1. β-Al0.25In0.5Ga1.25O3/β-Al0.75In0.5Ga0.75O3 on β-Ga2O3(−201): an ML model of a dielectric-dependent hybrid + spin-orbit coupling (remark: this method failed a lab check) hole barrier from the first layer into the second 0.08 eV
2. β-Al0.5In0.5GaO3/β-Al1.25Ga0.75O3 on β-Al0.5Ga1.5O3(010): an ML model of a dielectric-dependent hybrid + spin-orbit coupling (remark: this method failed a lab check) hole barrier from the first layer into the second 0.33 eV
3. β-AlGaO3/β-Al0.25In0.25Ga1.5O3, pseudomorphic on β-Al0.75In0.25GaO3(001): an ML model of a dielectric-dependent hybrid + spin-orbit coupling (remark: this method failed a lab check) hole barrier from the first layer into the second -0.12 eV
4. β-(InxGa1−x)2O3 (x = 0.125)/β-(AlxGa1−x)2O3 (x = 0.75), pseudomorphic on β-Ga2O3(−201): an ML model of a dielectric-dependent hybrid + spin-orbit coupling (remark: this method failed a lab check) hole barrier from the first layer into the second 0.50 eV
5. Ba0.5Ca0.5Hf0.25Ti0.75O3/Na0.5Ag0.5Nb0.5Sb0.5O3, pseudomorphic on Ba0.5Pb0.5SnO3(001): an ML model of a dielectric-dependent hybrid + spin-orbit coupling (remark: this method failed a lab check) hole barrier from the first layer into the second -0.11 eV
6. KxAg1−xNbO3 (x = 0.5)/NaNbxSb1−xO3 (x = 0.75), pseudomorphic on K0.5Ag0.5NbO3(001): an ML model of a dielectric-dependent hybrid + spin-orbit coupling (remark: this method failed a lab check) hole barrier from the first layer into the second 0.50 eV
7. BaxPb1−xTiO3 (x = 0.5)/Ba0.5Pb0.5Hf0.75Ti0.25O3, pseudomorphic on PrScO3(001): an ML model of a dielectric-dependent hybrid + spin-orbit coupling (remark: this method failed a lab check) hole barrier from the first layer into the second 0.20 eV
8. LaInO3/SrxCa1−xHfO3 (x = 0.5), pseudomorphic on K0.5Ag0.5NbO3(001): an ML model of a dielectric-dependent hybrid + spin-orbit coupling (remark: this method failed a lab check) hole barrier from the first layer into the second 0.74 eV
9. PbZrxTi1−xO3 (x = 0.5)/LaGaxSc1−xO3 (x = 0.25), pseudomorphic on Sr0.5Ca0.5Zr0.5Ti0.5O3(001): an ML model of a dielectric-dependent hybrid + spin-orbit coupling (remark: this method failed a lab check) hole barrier from the first layer into the second 1.01 eV
10. Ca0.5Pb0.5Zr0.5Hf0.5O3/LaGa0.25Y0.75O3 on BiInO3(001): an ML model of a dielectric-dependent hybrid + spin-orbit coupling (remark: this method failed a lab check) hole barrier from the first layer into the second 0.90 eV
11. La0.5Bi0.5Al0.25Sc0.75O3/BiAlxSc1−xO3 (x = 0.25), pseudomorphic on YInO3(001): an ML model of a dielectric-dependent hybrid + spin-orbit coupling (remark: this method failed a lab check) hole barrier from the first layer into the second -0.14 eV
12. SrTiO3/CaGeO3, pseudomorphic on LaGaO3(001): an ML model of a dielectric-dependent hybrid + spin-orbit coupling (remark: this method failed a lab check) hole barrier from the first layer into the second 0.45 eV
13. K0.5Na0.5Nb0.5Sb0.5O3/LaScO3, pseudomorphic on KTaO3(001): an ML model of a dielectric-dependent hybrid + spin-orbit coupling (remark: this method failed a lab check) hole barrier from the first layer into the second -0.39 eV
14. PbZrO3/PbSnO3, pseudomorphic on PbHfO3(001): an ML model of a dielectric-dependent hybrid + spin-orbit coupling (remark: this method failed a lab check) hole barrier from the first layer into the second 0.32 eV
15. NaSbO3/BiGaO3, pseudomorphic on NaSbO3(001): an ML model of a dielectric-dependent hybrid + spin-orbit coupling (remark: this method failed a lab check) hole barrier from the first layer into the second -1.91 eV
16. β-Al0.5In0.5GaO3/β-Al0.75Ga1.25O3 on β-AlGaO3(−201): an ML model of a dielectric-dependent hybrid + spin-orbit coupling (remark: this method failed a lab check) hole barrier from the first layer into the second 0.61 eV